ML estimates (not simulated directly)

triclinic Ga5P3Se2Te (P1) was studied in ML-DFT (r2SCAN), where its ionic contribution to the dielectric constant equals 2.94. Within ML-DFT (r2SCAN), hexagonal NbCu3O4 (P63) is found to have an ionic contribution to the dielectric constant of 4.9.